Estimated by a model fitted to DFT

| Crystal | Theory | Remark | Interfacial work of separation [J/m^2] |
|---|---|---|---|
| Si(111) (Fd$\bar{3}$m) on a K$_{2}$Se$_{3}$(110) (Cmc2$_{1}$) substrate | ML-estimated r2SCAN+rVV10 | - | 1.4 |
| BeTe(110) (F$\bar{4}$3m) on a ZnS(110) (F$\bar{4}$3m) substrate | ML-estimated r2SCAN+rVV10 | - | 1.4 |
| Nb$_{2}$Se$_{3}$(10$\bar{1}$) (P2$_{1}$/m) on an AgScSe$_{2}$(0001) (P$\bar{3}$m1) substrate | ML-estimated r2SCAN+rVV10 | this method failed a lab check: work of separation | 0.7 |
| RbF(100) (Fm$\bar{3}$m) on a SrF$_{2}$(110) (Fm$\bar{3}$m) substrate | ML-estimated r2SCAN+rVV10 | - | 0.7 |
| Al$_{2}$O$_{3}$(100) (C2/m) on a ZnGa$_{2}$O$_{4}$(100) (Fd$\bar{3}$m) substrate | ML-estimated r2SCAN+rVV10 | - | 1.4 |
| I4/mmm WSi2(101) on P6/mmm ZrB2(0001) | ML-estimated r2SCAN+rVV10 | - | 4.5 |
| HfTe$_{5}$(010) (Cmcm) on a ThO$_{2}$(111) (Fm$\bar{3}$m) substrate | ML-estimated r2SCAN+rVV10 | this method failed a lab check: work of separation | 0.3 |
| Fm-3m Th(111) on Pnma ZrGe(010) | ML-estimated r2SCAN+rVV10 | - | 2.6 |
| P4/nmm ZrS(001) on Fm-3m Yb(100) | ML-estimated r2SCAN+rVV10 | - | 1.1 |
| P-31c Ti3O(10-10) on Pm-3m LaPb3(100) | ML-estimated r2SCAN+rVV10 | - | 2.5 |
| Sr(001) on La2SiO5(−101) (X1 oxyorthosilicate structure) | ML-estimated r2SCAN+rVV10 | this method failed a lab check: a work of adhesion's change between two substrates | 0.7 |
| Pnma SrNbO3(100) on Cmce P(010) | ML-estimated r2SCAN+rVV10 | this method failed a lab check: work of separation | 1.3 |
| Pd$_{4}$S(100) (P$\bar{4}$2$_{1}$c) on a LaZn(110) (Pm$\bar{3}$m) substrate | ML-estimated r2SCAN+rVV10 | - | 3.5 |
| Gd$_{2}$BiO$_{2}$(001) (I4/mmm) on a Cu$_{2}$ZnGeSe$_{4}$(101) (I$\bar{4}$2m) substrate | ML-estimated r2SCAN+rVV10 | this method failed a lab check: work of separation | 2.6 |
| NdPt$_{2}$(110) (Fd$\bar{3}$m) on a VIr$_{3}$(110) (Pm$\bar{3}$m) substrate | ML-estimated r2SCAN+rVV10 | - | 4.5 |
| Pa-3 MgTe2(100) on Fm-3m Cs2PbCl6(110) | ML-estimated r2SCAN+rVV10 | - | 0.4 |
| C2/c YNbO4(010) on Fd-3m Si(110) | ML-estimated r2SCAN+rVV10 | - | 1 |
| NbN(10$\bar{1}$2) (P$\bar{6}$m2) on a Sb$_{2}$Se$_{3}$(100) (Pnma) substrate | ML-estimated r2SCAN+rVV10 | this method failed a lab check: work of separation | 2.8 |
| PtGe$_{2}$(010) (Pnnm) on a ScPt$_{3}$(100) (Pm$\bar{3}$m) substrate | ML-estimated r2SCAN+rVV10 | - | 3.3 |
| CoPt(001) (P4/mmm) on a Ni$_{3}$Sn$_{4}$(100) (C2/m) substrate | ML-estimated r2SCAN+rVV10 | - | 3.3 |
| RuAl(110) on KCl(001) (rock salt structure) | ML-estimated r2SCAN+rVV10 | this method failed a lab check: a work of adhesion's change between two substrates | 0.4 |
| PtAl(111) (P2$_{1}$3) on a Be(0001) (P6$_{3}$/mmc) substrate | ML-estimated r2SCAN+rVV10 | - | 3.4 |
| Ti$_{2}$N(110) (P4$_{2}$/mnm) on a BaPd(010) (Cmcm) substrate | ML-estimated r2SCAN+rVV10 | - | 1.6 |
| Co$_{2}$FeAl(100) (Fm$\bar{3}$m) on a TaO$_{2}$(110) (P4$_{2}$/mnm) substrate | ML-estimated r2SCAN+rVV10 | - | 2.2 |